Surrogate-model predictions (not simulated directly).

Crystal, Symmetry, System, Theory, Remark, Result
Ga1 Mn4 Zn5, "C2/m, no. 12", -, ML-r2SCAN, -, estimated band gap 0.00 eV
CrPd4Pt4, I4/mmm, -, ML-r2SCAN, -, estimated band gap 0.00 eV
Rb2BiPuO6, Fm-3m, Rb on Bi's site, "an ML model of the study of a defect (r2SCAN, against HSE06's band edges)", further charges may be stable, defect formation enthalpy at mid-gap EF under the growth conditions most favourable to the defect 2.15 eV
Cd1 I6 Li1 V1, "C2, no. 5", -, ML-HSE06, -, estimated band gap 1.74 eV